ML estimates for real and hypothetical materials.

rhombohedral V4KS8 [R-3m] by ML-r²SCAN => density ρ 2.81 g/cm^3
AgSc(CrO4)2 [F-43m] by ML-HSE06 => density ρ 3.76 g/cm^3
monoclinic Ga4Ti2C3Se3 [C2/c] by ML-r²SCAN => density ρ 5.46 g/cm^3
tetragonal Sn5Cu6Ge5P6 [P4/mbm] by ML-r²SCAN => density ρ 5.97 g/cm^3